Note: every value here is a machine-learned estimate of the named method's result; none was calculated or measured. Some random noise has been added.

For the CuPd(110)/delafossite-type PdCoO2(01-12) stack with S at 0.75 monolayer coverage between the layers (remark: this method has passed no lab check, and failed one on pairs that react), we find the ML-estimated r2SCAN+rVV10 relaxed adhesion energy (work per area to split the interface, minimized over which surface keeps the impurity) to be 1.1 J/m2.
Next is the Sn(100)/lithium niobate-type LiNbO3(11-20) stack with C at a coverage of 1.08 ML between the layers (remark: not checked against measurements), where ML-estimated r2SCAN puts the relaxed work of adhesion at 0.5 J/m2.
Checked the ML-estimated r2SCAN impurity-modified work of separation for an overlayer of Ru(0001) on rutile-type TiO2(110) with H at a coverage of 0.67 ML at the buried interface (remark: not checked against measurements) and got about 0.6 J/m².
The relaxed separation work (lower of the values for leaving the impurity on the film or on the substrate) that ML-estimated r2SCAN assigns to Ag(111)/TaN(001) (rock salt structure) with O at 0.69 monolayer coverage between film and substrate (remark: not checked against measurements) is 0.87 J/m2.
